Values estimated by a neural network (not simulated directly):

- orthorhombic K3InSb2 (space group Ibam, orthorhombic), Sb-on-In antisite: ML-HSE06 (remark: further charges may be stable) (0/+) donor level above the valence band 0.49 eV
- C10H4O4Pb (space group P1): ML-HSE06 predicted energy gap 3.56 eV
- hexagonal Sc7TiB16 (space group P6/mmm, hexagonal): ML-r2SCAN predicted energy gap 0.00 eV
- β-Al0.75Ga1.25O3/β-Al0.25In0.5Ga1.25O3 on β-Al1.5Ga0.5O3(001): an ML model of a dielectric-dependent hybrid+SOC (remark: this method failed a lab check) valence band step from the second layer to the first layer -0.37 eV
- monoclinic Zr(AsO4)F (space group C2/c, monoclinic): ML-r2SCAN me* 1.48 m₀
- monoclinic Sr(OCN)2 (space group C2/c, monoclinic), N_O + O_N antisite pair, charge: 0: ML-r2SCAN site-exchange energy for two neighboring atoms 2.57 eV
- tetragonal Zn3BeS4 (space group I-42m, tetragonal), Er at the Zn position: ML-r²SCAN with HSE06 band edges (remark: further charges may be stable; 4f levels left out) (0/+) donor level above the valence band 3.49 eV
- Li7Nb7SO24 (space group R3): ML-r²SCANh electronic part of the relative permittivity (εel) 4.53
- orthorhombic As4Se3 (space group Pnma, orthorhombic), (001) facet: ML-r²SCAN+D4 γ_surf 0.13 J/m²
- Mn2GeO4 (space group Pnma): ML-r²SCAN, quasi-harmonic to first order r2SCAN-calculated average linear thermal expansivity at T = 300 K 9.9 10⁻⁶/K
- orthorhombic ordered Nb3In0.75Ga0.25 (space group Pmmm, orthorhombic): ML-r2SCAN heat of formation -0.10 eV per atom
- tantalite (FeTa2O6), vacancy-mediated O self-diffusion, ion charge: -2, path: the easiest: ML-r²SCAN+U on a learned potential's paths migration energy 1.21 eV
- orthorhombic RbLuCl4 (space group Pbcn, orthorhombic), (010) facet: ML-r2SCAN valence band maximum below the vacuum level 7.12 eV
- CaHf8Th12Nb6N27 (space group Fm-3m): ML-PBEsol heat of formation -1.66 eV per atom
- a-Si0.81Ti0.19O1.217N0.522: ML-r²SCAN+rVV10 (remark: a learned potential made the glass) density ρ 2.77 g/cm3
- trigonal TlAgBaCl6 (space group P312, trigonal): ML-r²SCAN+rVV10 mh* 8.6 m₀